Crystal, Symmetry, Theory, Remark, Highest-frequency Γ mode without LO–TO splitting [1/cm]
EuMoO4, I41/amd, ML-r2SCAN, without LO-TO splitting, 885
FeNb3(PO4)6, R3, ML-r²SCAN+U, without LO-TO splitting, 1284
FeGa2F9, P-3m1, ML-r²SCAN+U, without LO-TO splitting, 677
Gd4Hg2Mo6S24O, P213, ML-r2SCAN, without LO-TO splitting, 570
KRbLa2SiGeS8, R3m, ML-r²SCAN+rVV10, without LO-TO splitting, 535
Ba2Co2AlF11, P32, ML-r²SCAN+U, without LO-TO splitting, 643
CaAgSF, P4/nmm, ML-r2SCAN, without LO-TO splitting, 350
MgTiMnZnP4O16, C2/c, ML-r²SCAN+U, without LO-TO splitting, 1213
Ba8Fe2TcIrO16, Cc, ML-r²SCAN+U, without LO-TO splitting, 743
Ba2Zn2Ga2Cr7Sn2O22, P-3m1, ML-r²SCAN+U, without LO-TO splitting, 769
Cd3ZnP8, P21, ML-HSE06, without LO-TO splitting, 486
SrCu4Si, Cmmm, ML-r2SCAN, without LO-TO splitting, 308
EuO2, Pcca, ML-r²SCANh, without LO-TO splitting, 826
YCoRu, Cmm2, ML-r2SCAN, without LO-TO splitting, 270
SrFeCoMoF10, P-31c, ML-r²SCAN+U, without LO-TO splitting, 568
half-Heusler HoPdBi, -, ML-r2SCAN, without LO-TO splitting, 138